ScSe(100)/AgGaTe₂(101) stack | ML-r²SCAN+rVV10 (remark: this method failed a lab check) | ideal work of separation: 0.68 J m-2
NbFeSb(110)/Sr₂SnS₄(100) stack | ML-r²SCAN+rVV10 (remark: this method failed a lab check) | ideal work of separation: 1.48 J m-2
ZnO(101̄0)/BaHI(001) stack | ML-r²SCAN+rVV10 (remark: this method failed a lab check) | ideal work of separation: 0.50 J m-2
Zr₃N₄(100)/Bi₂SiO₅(100) stack | ML-r²SCAN+rVV10 (remark: this method failed a lab check) | ideal work of separation: 2.24 J m-2